Wherever a method is named below, the value is a machine-learned estimate of what it would give, not a calculation or measurement. Some random noise has been added.

For a Zn–Mn defect pair (Zn_Ge–Mn_Ge) in germanium, the binding energy (> 0 is attractive) for neutral pair from neutral constituents expected from estimated HSE06 is 0.43 eV.
For reference, the estimated HSE06 binding energy (positive if they attract) (between neutral defects) for the In–Ta complex (In(Ge)–Ta(Ge)) in diamond-cubic germanium is 0.40 eV.
Here the binding energy of the complex (energy cost of separating the pair) for neutral defects for Pd on Ge's site next to interstitial Ru in zinc-blende SiGe (F-43m, an ordered alloy) is given by estimated HSE06 as 1.73 eV.
Turning to Hf on Si's site next to interstitial B in zinc-blende SiGe (F-43m, an ordered alloy), the estimated HSE06 binding energy (positive if they attract) (between neutral defects) amounts to about 1.2 eV.
Property: binding energy (neutral defects, positive means attraction); system: interstitial Co next to interstitial Cu in zinc-blende SiGe (F-43m, an ordered alloy); estimated HSE06 value: about 0.9 eV.
Estimated HSE06 puts the binding energy (positive if they attract) (between neutral defects) for the F-C pair (F_i–C_i) in α-germanium at 1.9 eV.
For a dopant-vacancy complex of composition BGeV in diamond cubic silicon, the vacancy-dopant cluster binding energy (amount by which the neutral cluster lies below all its isolated neutral parts) at the estimated HSE06 level of theory is 0.97 eV.
Based on estimated HSE06, the binding energy (positive if they attract) (between neutral defects) for a complex of Fe in an interstitial position and substitutional Nb in diamond cubic elemental silicon (Fd-3m, no. 227) is estimated at 1.80 eV.
The predicted binding energy (positive if they attract) (between neutral defects) for a Zn atom occupying a Ge lattice site next to an interstitial Mn atom (Zn$_{\mathrm{Ge}}$–Mn$_{\mathrm{i}}$) in zinc-blende SiGe (chemically ordered alloy), using estimated HSE06, is about 1.27 eV.
The estimated HSE06 number for the pairing energy (neutral defects, energy released on pairing) of Zn on Si's site next to interstitial H in zinc-blende SiGe (F-43m, an ordered alloy) is about 2.0 eV.
In estimated HSE06, the total binding energy (neutral cluster relative to all its separate neutral parts, positive if bound) associated with the vacancy-dopant cluster SiBiV in diamond-cubic Ge (Fd-3m) is 1.95 eV.
Result for the Zr–Mn complex (Zr_Ge–Mn_i) in diamond-cubic Ge (Fd-3m), estimated HSE06 level, binding energy (positive if they attract) (between neutral defects): about 1.7 eV.
Property: pair binding energy for neutral pair from neutral constituents (> 0 is attractive); system: Cd on Si's site next to In on Si's site in diamond cubic Si (Fd-3m); estimated HSE06 value: 0.6 eV.
The pairing energy (neutral defects, energy released on pairing) obtained with estimated HSE06 for F at an interstitial site adjacent to Ag at an interstitial site in Si is 1.0 eV.
For the pairing energy (neutral defects, energy cost of separating the pair) of an Ag dopant on a Si site neighboring a Br dopant on a Si site in zinc-blende Si$_{0.5}$Ge$_{0.5}$ (F-43m, No. 216, ordered alloy structure), estimated HSE06 yields 1.16 eV.
Within the estimated HSE06 approximation, the binding energy (positive if they attract) (between neutral defects) for the Fe_{Si}–Co_{Si} complex in diamond cubic silicon takes the value about 0.93 eV.
